Approximate values: calculated results with some random noise added.

Approximate PBE0 | a vacant N site neighboring a Hf substitutional on Al in wurtzite AlN | double acceptor level (-1/-2) above Ev | about 5.12 eV
Property: segregation energy E_seg from the In₀.₅Ga₀.₅As interior; system: Sn in place of Al, Ga or In at the interface of In0.5Al0.5As on In0.5Ga0.5As(001) (1.44×10¹⁴ per cm²); approximate HSE06 value: about 0.10 eV.
In the approximate HSE06 description of a F interstitial neighboring substitutional Al in α-Ge, the binding energy for neutral defects (energy released on pairing) is about 2.19 eV.
Property: acceptor level (0/-1) above Ev; system: a native O interstitial neighboring a Zr substitutional on Si in α-quartz SiO₂; approximate HSE06 value: about 3.74 eV.
The approximate HSE06 data give the donor level (+1/0) above Ev for a H interstitial neighboring a Ga substitutional on Sn in rutile SnO₂ as 0.1 eV.
At the approximate r2SCAN (Ansatz, relaxing) level, the segregation energy per defect for a Ru (101̄3) grain boundary with C at interstitial site 2 and substitutional S at the tight site is -0.80 eV.
For Se for Ge in plane 4 (site 3, with 1 Ge and 3 Si as neighbours) at a contact of amorphous Ti0.33(Si,Ge)0.67 on Si0.5Ge0.5, sample 4, approximate r2SCAN (Ansatz, on VASP's structure, k points: 4) gives the change in n-type Schottky barrier height as -0.41 eV.
Result for InP/In0.75Al0.25P on InP(110), approximate HSE06 + SOC level, ΔEc (second layer relative to the first layer): about 0.19 eV.
Modelling a vacant O site neighboring an Y substitutional on Al in corundum (Al₂O₃) with approximate r2SCAN, one finds that the energy of the lowest-lying structure found with net charge +2 and pair distance 4.33 Å, referenced to the closest pair is about 0.85 eV.
The binding energy for neutral defects (energy released on pairing) obtained with approximate HSE06 for a vacant O site neighboring a B substitutional on Mg in rocksalt MgO (remark: B_Mg–v_O can rearrange into a lower defect) is 0.61 eV.
